Estimated by a model fitted to DFT

monoclinic hafnium oxide, (I_O–W_Hf) defect complex by estimated DFT-HSE06 (remark: shallow levels aren't counted) => ε(3−/4−) − Ev 5.55 eV